Neural-network predictions for real and hypothetical materials (not calculations):

MgV2O2F6 (C2); ML-r2SCAN+U; energy of formation -3.07 eV/atom
Al<sub>3</sub>Nb<sub>10</sub>Ti<sub>10</sub>Ta<sub>2</sub>C<sub>15</sub> (P-42m); ML-r²SCAN; plasma frequency 2.60 eV
BaCsB<sub>3</sub>O<sub>6</sub> (P321); ML-r²SCAN; hole mass 3.2 m_e
ScNi<sub>2</sub>(111)/PdGe(011) stack; ML-r2SCAN+rVV10 (remark: this method failed a lab check); work of separation 3.31 J/m²
CdMg<sub>2</sub>O<sub>3</sub> (Imm2); ML-r²SCAN; bulk modulus 120 GPa
monolayer WS2 on Rh(100); ML-r2SCAN+rVV10; unrelaxed work of separation 1.66 J/m²
Cr<sub>4</sub>Si<sub>3</sub> (P2/m); ML-r²SCAN; plasma frequency 1.72 eV
MgAlSbSe (Pmn21); ML-r²SCAN; energy of formation -0.80 eV/atom
CeCdK<sub>2</sub>Br<sub>8</sub> (P2/m); ML-HSE; predicted band gap 2.07 eV
Zn<sub>4</sub>CuS<sub>5</sub>(010) slab (Imm2); ML-r²SCAN; work function 5.94 eV
PdGa<sub>5</sub>/Ge(111); ML-r2SCAN with HSE06 band edges (remark: this method failed a lab check); electron barrier 0.69 eV
a-SeS (atomic ratio Se:S = 71:29); ML-HSE (remark: a learned potential made the glass); predicted gap without tail states 2.49 eV
NiCaO<sub>2</sub>(0001) slab (R-3m), from the bulk band edges; ML-r²SCAN; ionization energy 3.89 eV
NiCu<sub>2</sub>S<sub>3</sub> (C2/c); ML-r2SCAN+U; energy of formation -0.30 eV/atom
Ti2AlN on diamond(001); ML-r2SCAN with HSE06 band edges (remark: this method failed a lab check); electron barrier 3.85 eV
amorphous SiO2/HfO2 with an oxide layer of 75% Po and 25% Zr; ML-r²SCAN (remark: a learned potential made the glass; this method failed a lab check; the HfO2 is largely crystalline); threshold shift -0.782 V
NiRuNb<sub>4</sub>(212) slab (P4/mmm); ML-r²SCAN; work function 4.00 eV
amorphous Sb75Sc19Mg6 oxynitride with 27% N; ML-r²SCAN (remark: a learned potential made the glass); formation energy -1.59 eV/atom
Ga<sub>6</sub>Mg<sub>3</sub>As<sub>8</sub>(11-20) slab (P3m1); ML-r2SCAN+rVV10; ionization energy 5.01 eV
AlPa<sub>2</sub>Si<sub>2</sub>(100) slab (P4/mbm); ML-r²SCAN; work function 3.90 eV
carbon (P6<sub>3</sub>/mmc), Sc as a dilute alloying solute; ML-r2SCAN+rVV10; heat of solution from its element 5.05 eV
monoclinic ZrO<sub>2</sub>(11-1)/Ag<sub>2</sub>BaSnS<sub>4</sub>(001) junction; ML-r2SCAN+rVV10 with HSE06 band edges; valence offset (film less substrate) -2.75 eV
Y7Co6Sn23 (P-3m1), (10-10) surface; ML-r²SCAN; adsorption energy of O by r2SCAN -1.41 eV
a-GaGeTeSe (atomic ratio Ga:Ge:Te:Se = 7:46:27:20); ML-r2SCAN with HSE06's shift (remark: a learned potential made the glass; this method failed a lab check); predicted Tauc gap 0.52 eV